# Estimates from a network trained on simulations

Within ML-r²SCAN+rVV10, the (110) facet of Rb2SeCl4 [P4/mmm] (from the bulk band edges) is found to have an ionization energy of 5.2 eV. Within ML-r²SCAN with hybrid band edges, GaN covered by a-Sn0.9Zr0.1O2 (remark: a learned potential made the glass; this method failed a lab check) is found to have an electron barrier of -1.0 eV. Within ML-r2SCAN meta-GGA, a-SiO2 covered by Pb3Rh (remark: a learned potential made the glass; this method failed a lab check) is found to have an effective work function of 3.9 eV. The Sc–Zn antisite pair in Sc2Zn [I4/mmm] (charge: 0) was studied in ML-r2SCAN meta-GGA, where its energy to exchange two nearby atoms equals 1.8 eV. Within ML-DD-RSH-CAM, a N self-interstitial in Mg3MoN4 [Pmn2_1] (remark: further charges may be stable) is found to have a transition level above valence band (0/-1) of 3.4 eV. Within ML-r2SCAN meta-GGA, the (102) surface of CoRu2Ga3 [P4/mmm] is found to have a surface energy of 1.9 J/m2. The (010) surface of Ba2SnTe2S2 [P21/m] (from the bulk band edges) was studied in ML-HSE06 hybrid DFT, where its ionization energy equals 5.5 eV. W2SeS3 [P63/mmc] was studied in ML-HSE06 hybrid DFT, where its estimated band gap equals 1.5 eV.